Rough figures, taken from calculations and perturbed at random.

For the E_m (3D) for Na_i migration in cubic zinc sulphide (F-43m, zinc-blende, singly positive), the approximate r2SCAN value is about 0.7 eV.
The change in n-type Schottky barrier height for silicon contacted by amorphous Co0.50Si0.50 (sample 2) with As in place of Si at site 2 of plane 4 (4 neighboring Si atoms), according to approximate r²SCAN (VASP, relaxed), is about -0.81 eV.
Turning to P on C's site next to P on Si's site in 4H-SiC (P63mc), the approximate HSE06 pair binding energy (positive means attraction) for Fermi energy at the conduction band edge amounts to about 0.7 eV.
In the case of the C_O-Y_Zr complex in monoclinic zirconium dioxide (P2_1/c), the metastable (2-/3-) triple acceptor level below the conduction band from approximate HSE06 is 1.49 eV.
The approximate r2SCAN number for the formation energy of a vacancy of vanadium migration by the vacancy mechanism in W (Im-3m, bcc, on W's site, paired with a vacancy of W) is about 3.88 eV.
This section concerns Hf on Ga's site next to Ti on Ga's site in β-Ga2O3 (C2/m), whose (2+/1+) double donor level below the conduction band in approximate HSE06 is 0.61 eV.
For S on O's site next to interstitial O in monoclinic HfO2 (P21/c) (remark: S_O–O_i(0) has rearranged away from the named sites), the (0/2-) transition level above the valence band at the approximate PBE0 level of theory is about 3.81 eV.
If you need the (2+/1+) double donor level above the valence band for the Y_Al-N_i complex in wurtzite aluminum nitride (P6_3mc), approximate PBE0 gives 0.8 eV.
For Ge replacing Al, Ga or In at the interface of In0.5Al0.5P grown on (001) In0.5Ga0.5P (2D concentration of 1.55×10¹⁴ atoms per cm²), approximate r2SCAN gives the interfacial segregation energy relative to bulk In0.5Ga0.5P as about 0.0 eV.
What does approximate HSE06 give for the (0/1-) acceptor level below the conduction band of the S_C-O_i complex in 4H-silicon carbide (remark: at or just beyond a band edge in HSE06)? 0.2 eV.
Note that the approximate r2SCAN lowest total energy found for defects 4.83 Å apart minus that of the nearest pair in the 0 charge state for the F_O-Ga_Sn complex in cassiterite (stannic oxide) is about 0.9 eV.
If you need the diffusional activation energy for the Re–vacancy pair moving on the Ru sublattice in hexagonal ruthenium metal (P6_3/mmc, hcp), approximate r2SCAN gives 4.9 eV.
For the (0/1-) acceptor level above the valence band of the Ga_Si-N_O complex in α-quartz silicon dioxide, approximate PBE0 yields about 3.06 eV.
The approximate r²SCAN+rVV10 with HSE06 band edges prediction for the barrier height for holes going from WSeTe to MoTeS of the MoTeS/WSeTe vdW heterojunction (remark: unreliable, as it has next to no gap; this method failed a lab check: barrier for holes) is 0.92 eV.
